Throughout this document, values are a machine-learned model's estimates of what the named functional would produce, not calculations or measurements. Some random noise has been added.

Within the ML-HSE06 approximation, the neutral-pair binding energy (positive when the pair is more stable than its separate neutral parts) for the Ta-on-Mo substitution and an adsorbed Li atom in adjacent positions in the monolayer MoS2 lattice takes the value about 2.0 eV.
The predicted best-site segregation energy (interface minus semiconductor interior) for a single Sn atom replacing Si at the SiGe(110) face beneath a layer of Y3Si5 (remark: an idealized interface), using ML-r2SCAN, is -0.2 eV.
The ML-r2SCAN+rVV10 number for the work of separation (relaxed, with the impurity staying on whichever surface gives the lower energy) of the interface between Cu(001) and NiSi(011) (MnP structure) containing F at 9.8 atoms per nm² (remark: this method has passed no lab check, and failed one on pairs that react) is 0.4 J/m².
The pair stabilization energy (energy saved by combining two neutral defects into a neutral complex) that ML-HSE06 assigns to the nearest-neighbour pair of an interstitial Hf atom and the Si-on-S substitution in bulk 2H-MoS2 is 2.1 eV.
